These calculated values have been blurred a little, so none is exact.

As for Sc2Te3 (001) grown on K2Te (110), the valence band offset Ev(Sc2Te3) − Ev(K2Te) with approximate r2SCAN+rVV10 with HSE06 band edges comes out at 1.11 eV.
In this work, the minimum segregation energy for Cu in the Pd matrix (T = 750 K) at the approximate r2SCAN level is -0.24 eV.
At the approximate HSE06 level, the energy at an interstitial site in the interface with respect to the main interfacial site for Na as an interstitial at the interface of Ge on Si(111) (1.95×10¹⁴ per cm²) is about 0.00 eV.
The approximate r2SCAN number for the metastable (2+/+) thermodynamic transition level above the valence band edge of a C dopant on an Al site complexed with a Ti dopant on an Al site (C_Al–Ti_Al) in alpha-Al2O3 is about 3.77 eV.
